Estimated by a model fitted to DFT

IGZO (P2/m), B-Re pair (B_Ga–Re_Ga), alloy with ordered site occupancy
functional: surrogate hybrid DFT (HSE06)
binding energy Eb (B_Ga[0] + Re_Ga[4+] → (B_Ga–Re_Ga)[4+], energy released on pairing): 0.4 eV

wurtzite gallium(III) nitride (P6_3mc), Ge-C pair (Ge_Ga–C_i)
functional: estimated hybrid DFT (HSE06)
binding energy Eb (Ge_Ga[+] + C_i[+] → (Ge_Ga–C_i)[2+], energy released on pairing): -0.57 eV

zinc sulphide (F-43m), V_S-mediated F_S diffusion, zinc-blende, q=+3
functional: surrogate hybrid DFT (HSE06)
migration barrier: 1.59 eV

2H-tungsten diselenide (P6_3/mmc), Mg-Ti pair (Mg_W–Ti_W)
functional: estimated hybrid DFT (HSE06)
remark: shallow levels aren't counted
(3-/2-) CTL above the VBM: 1.36 eV

magnesia (Fm-3m), Te-N pair (Te_O–N_i)
functional: ML-predicted hybrid DFT (HSE06)
binding energy Eb (Te_O[3+] + N_i[2+] → (Te_O–N_i)[5+], energy released on pairing): -0.23 eV

YOF (R-3m), Cr migration by the interstitial mechanism, rhombohedral, charge +3
functional: surrogate DFT (r2SCAN)
migration barrier: 2.36 eV

β-silicon nitride, Be-Sn pair (Be_Si–Sn_Si)
functional: surrogate hybrid DFT (HSE06)
remark: shallow levels aren't counted
acceptor ionization energy (-/0): 0.81 eV

zinc-blende ZnTe, Ca-Ga pair (Ca_Zn–Ga_Zn)
functional: surrogate hybrid DFT (HSE06)
binding energy Eb (Ca_Zn[0] + Ga_Zn[+] → (Ca_Zn–Ga_Zn)[+], energy released on pairing): 0.11 eV

cubic scandia (Ia-3), Fe-H pair (Fe_i–H_i)
functional: ML-estimated hybrid DFT (HSE06)
binding energy Eb (neutral defects, energy released on pairing): 2.7 eV

molybdenum disulphide (P6_3/mmc), W_i migration, bulk 2H, q=+3
functional: ML-DFT (r2SCAN)
migration barrier: 1.45 eV

rutile SnO2 (P42/mnm), Ag on Sn's site next to Nb on Sn's site
functional: surrogate hybrid DFT (HSE06)
remark: shallow levels aren't counted
(2-/-) CTL below the CBM: 1.27 eV

monoclinic zirconium dioxide (P2_1/c), N-Cu pair (N_O–Cu_i)
functional: ML-predicted hybrid DFT (HSE06)
remark: shallow levels aren't counted
donor ionization energy (0/+): 2.67 eV